ML estimates for real and hypothetical materials (not calculations).

ML-HSE06 run on amorphous Si₂₂.₆Al₁₇O₃₉.₉N₂₀.₅ (remark: a learned potential made the glass) finished: estimated gap with tail states = 4.50 eV